Estimated by a model fitted to DFT

P4/mmm MnPt(110) on Fm-3m CoSi2(111) / ML-estimated r2SCAN+rVV10 / work of separation 3.42 J/m²
film of hexagonal Ru(0001) on cubic Ca(100) / ML-estimated r2SCAN+rVV10 / work of separation 2.44 J/m²
TiAl(101)/LaInO₃(001) (orthorhombic perovskite type) interface / ML-estimated r2SCAN+rVV10 (remark: this method failed a lab check: a work of adhesion's change between two substrates) / work of separation 3.04 J/m²
Ca(111)/MoB(112) (α-MoB type) interface / ML-estimated r2SCAN+rVV10 (remark: this method has passed no lab check, and failed one on pairs that react) / work of separation 2.74 J/m²
film of hexagonal Mg(0001) on hexagonal Ti₂InN(0001) / ML-estimated r2SCAN+rVV10 / work of separation 3.14 J/m²
Fm-3m Cu(100) on Cmcm Zr3AlN(001) / ML-estimated r2SCAN+rVV10 / work of separation 3.25 J/m²
P63/mmc V2AlC(0001) on Pca21 ZrO2(210) / ML-estimated r2SCAN+rVV10 (remark: this method failed a lab check: work of separation) / work of separation 2.1 J/m²
P63/mmc C(0001) on Pm-3m TiRu(110) / ML-estimated r2SCAN+rVV10 / work of separation 1.26 J/m²
film of tetragonal CdSiAs₂(101) on cubic CsBr(100) / ML-estimated r2SCAN+rVV10 / work of separation 0.36 J/m²
film of cubic HoTl(110) on rhombohedral CsICl₂(112̄0) / ML-estimated r2SCAN+rVV10 (remark: this method failed a lab check: work of separation) / work of separation 1.52 J/m²
film of TiSi₂(010) (Cmcm) on tetragonal BaSe₃(001) / ML-estimated r2SCAN+rVV10 (remark: this method failed a lab check: work of separation) / work of separation 1.95 J/m²
film of hexagonal Tc(101̄0) on P-AuBr(001) / ML-estimated r2SCAN+rVV10 (remark: this method failed a lab check: work of separation) / work of separation 0.9 J/m²
film of cubic TiW(111) [bcc (111)] on hexagonal NbSe₂(0001) / ML-estimated r2SCAN+rVV10 / work of separation 2.79 J/m²
film of cubic LaH₂(111) on β-BaCu₄S₃(010) / ML-estimated r2SCAN+rVV10 (remark: this method failed a lab check: work of separation) / work of separation 1.07 J/m²
film of kesterite-type Cu₂ZnSnS₄(100) on anosovite-type Ta₃N₅(110) / ML-estimated r2SCAN+rVV10 / work of separation 0.85 J/m²
film of cubic ZrRh₃(100) on CuAu-type NbIr(100) / ML-estimated r2SCAN+rVV10 / work of separation 4.82 J/m²
film of face-centered cubic Pt(110) on cubic BaSnO₃(100) / ML-estimated r2SCAN+rVV10 (remark: this method failed a lab check: work of separation) / work of separation 2.01 J/m²
film of orthorhombic YSi(111) on palmierite-type Ba₃P₂O₈(011̄5) / ML-estimated r2SCAN+rVV10 (remark: this method failed a lab check: work of separation) / work of separation 1.17 J/m²
R-3m CsICl2(10-11) on Fm-3m ZrO2(110) / ML-estimated r2SCAN+rVV10 / work of separation 0.92 J/m²
Pb(111)/ThO₂(111) (fluorite type) interface / ML-estimated r2SCAN+rVV10 (remark: this method failed a lab check: a work of adhesion's change between two substrates) / work of separation 0.4 J/m²
film of cubic Pd₃Sn(100) on hexagonal Re(0001) / ML-estimated r2SCAN+rVV10 / work of separation 4.28 J/m²
film of 3C-Ag(100) on orthorhombic LaLuO₃(100) / ML-estimated r2SCAN+rVV10 (remark: this method failed a lab check: work of separation) / work of separation 1 J/m²
P63/mmc Lu(10-10) on Pm-3m HoRh(110) / ML-estimated r2SCAN+rVV10 / work of separation 2.84 J/m²
film of hexagonal PbI₂(0001) on B3 BeTe(110) / ML-estimated r2SCAN+rVV10 / work of separation 0.15 J/m²
Cmce KO(111) on Pnma SrCaGe(001) / ML-estimated r2SCAN+rVV10 / work of separation 0.93 J/m²
film of hexagonal Zn(0001) on cubic SrMg(111) / ML-estimated r2SCAN+rVV10 / work of separation 1.49 J/m²
film of tetragonal Ni₃P(100) on B1 TbTe(100) / ML-estimated r2SCAN+rVV10 / work of separation 2.18 J/m²
P21/m HfS3(001) on R-3m KLaO2(10-14) / ML-estimated r2SCAN+rVV10 / work of separation 0.47 J/m²
Pnma SrHfO3(010) on I4mm BaSrTi2O6(100) [perovskite (110)] / ML-estimated r2SCAN+rVV10 / work of separation 1.34 J/m²
film of tetragonal Ti₂N(110) on CuAu-type NbIr(110) / ML-estimated r2SCAN+rVV10 / work of separation 4.66 J/m²
Fm-3m NaBr(100) on P-3m1 La2O2S(0001) / ML-estimated r2SCAN+rVV10 / work of separation 0.32 J/m²
film of rhombohedral Ti₅Al₂C₃(0001) on 1T-PtTe₂(0001) / ML-estimated r2SCAN+rVV10 / work of separation 2.54 J/m²